ML estimates for possibly hypothetical materials

With ML-r2SCAN, we obtain for the (21-1) surface of Ca2PdP3 [P21/c] a work function of 3.93 eV. Calculations on the (10-10) Sc₂Pd₂MgLa surface [P-3m1] with ML-r2SCAN yield a work function of 3.14 eV.